an ML model of a dielectric-dependent hybrid + spin-orbit coupling gives CaHfO3/La0.5Y0.5Al0.25Lu0.75O3 on GdScO3(001) (remark: this method failed a lab check) a hole barrier from the first layer into the second of -0.93 eV.